Rough figures, taken from calculations and perturbed at random

wurtzite GaN in P63mc, Cd on Ga's site next to a vacancy of Ga | approximate HSE06 (remark: Cd_Ga–v_Ga(0) can rearrange into a lower defect; the host may rearrange around Cd_Ga–v_Ga(0); Cd_Ga–v_Ga can rearrange into a lower defect) | stabilization energy of the pair in Cd_Ga(-1) + v_Ga(+1) → Cd_Ga–v_Ga(0) 1.26 eV
polar orthorhombic HfO2, C_O-C_O pair | approximate HSE06 (remark: a level of C_O–C_O may be missing) | fixed-charge binding energy (q = -1) 3.96 eV